Neural-network predictions (not simulated directly):

| Compound | Space group | Functional | Hole effective mass [mₑ] |
|---|---|---|---|
| Sr2CaRhO6 | P21/c | ML-DFT-r2SCAN | 5 |